These calculated values have been blurred a little, so none is exact

When B migration by the interstitial mechanism in Sc2O3 (space group Ia-3) (bixbyite, charge +3) is calculated with approximate HSE06, the migration barrier (in all three dimensions) is 2.6 eV.
We ran approximate r2SCAN on calcium interstitial migration in polar orthorhombic hafnium(IV) oxide (q = +2) (remark: r2SCAN's barrier changed by +0.47 eV from the smaller supercell to the larger, so it may not be converged in the cell's size) and found that its migration barrier (along [0 0 1]) is 2.31 eV.
When potassium interstitial migration in anatase titanium(IV) oxide (q = +1) is calculated with approximate HSE06, the migration barrier (in all three dimensions) is 0.83 eV.